Estimated by a model fitted to DFT

formula & method & work of separation [J/m²] \\
\hline
dititanium nitride (110) [P4_2/mnm]/rhodium(110) [Fm-3m] stack & ML-predicted r2SCAN+rVV10 & 6.31 \\